Task: estimate the ML-r2SCAN result for Co3CuAg4Ir12Pt4 in R-3m.
Answer: imaginary part of the dielectric constant due to interband transitions at 3 eV 14.4

Q: What does ML-r2SCAN+rVV10 give for Fm-3m Cu(110) on Pm-3m ThRh3(110)?
A: The ΔΦ (Cu relative to ThRh3) is 0.24 eV.

Q: What does ML-r2SCAN give for La2Pd4Pt2P in I4/mmm?
A: The volume-normalized absorption cross section of a small nanosphere in water (400–700 nm) is 16.1 μm²/μm³.

Task: estimate the ML-r2SCAN+rVV10 result for Mg6As3P2Se in C2/m.
Answer: inverse volume compressibility 62 GPa

Task: estimate the ML-r2SCAN+U result for LaHf2O5 in Pmmn.
Answer: DOS at E_F 0.104 per eV per atom

Task: estimate the ML-r2SCAN+rVV10 result for orthorhombic Sr2Sn (100) grown on tetragonal Cu2ZnSnSe4 (001), coincidence cell 2.
Answer: shortest interfacial contact distance 2.56 angstrom

Task: estimate the ML-r2SCAN+rVV10 shifted to the HSE06 gap result for CaLiCl4 in C2/c.
Answer: long-wavelength refractive index 1.79

Q: What does ML-r2SCAN+rVV10 give for tetragonal NbAs (103) grown on tetragonal AgInS2 (101)?
A: The interface dipole Δ is -0.41 eV.